# Predictions of a model fitted to DFT for real and hypothetical materials (not first-principles results)

At the ML-r2SCAN level, TiFe<sub>2</sub>CoBO<sub>8</sub> (Pna2<sub>1</sub>) shows an estimated band gap E<sub>g</sub> of 1.13 eV.
According to ML-r2SCAN, Ru at infinite dilution in W (Pm-3n) has a heat of solution ΔH<sub>sol</sub> from the pure element of 0.11 eV.
At the ML-r2SCAN level, the neutral C vacancy in Sc<sub>2</sub>Ta<sub>3</sub>In<sub>4</sub>C<sub>3</sub> (Amm2) (at the C-rich extreme) shows a defect formation energy of 2.52 eV.
According to ML-r²SCAN+rVV10 with HSE06 band edges, an olivine-type Ca<sub>2</sub>GeO<sub>4</sub>(100)/monoclinic ScNbO<sub>4</sub>(010) heterostructure has a valence band offset ΔE<sub>v</sub> (positive if lower in ScNbO<sub>4</sub>) of 0.17 eV.